Surrogate-model predictions

With ML-DFT-r2SCAN, we obtain for N migration by the interstitial mechanism in ZrO2 (P42/nmc) (tetragonal, charge -1) a migration barrier of 1.12 eV. With surrogate DFT-r2SCAN, we obtain for interstitial nitrogen diffusion in β-gallium oxide (-3 charge state) a migration barrier of 1.4 eV. With ML-DFT-r2SCAN, we obtain for vacancy-assisted diffusion of substitutional germanium on zinc sites in zincblende zinc sulfide (neutral) a migration barrier of 1.8 eV. With estimated DFT-r2SCAN, we obtain for vacancy-assisted diffusion of substitutional barium on silicon sites in 4H-silicon carbide (-4 charge state) a migration barrier of 3.72 eV. Calculations on vacancy-assisted diffusion of substitutional titanium on beryllium sites in wurtzite beryllium oxide (-2 charge state) with ML-predicted DFT-HSE06 yield a migration barrier of 2.18 eV. Calculations on interstitial molybdenum diffusion in rhombohedral lanthanum aluminate (+1 charge state) with estimated DFT-r2SCAN yield a migration barrier of 1.79 eV. With surrogate DFT-r2SCAN, we obtain for vacancy-assisted diffusion of substitutional lithium on silicon sites in diamond-cubic silicon (neutral) a migration barrier of 1.43 eV. With estimated DFT-r2SCAN, we obtain for vacancy-assisted diffusion of substitutional barium on zinc sites in wurtzite zinc oxide (-2 charge state) a migration barrier of 1.82 eV.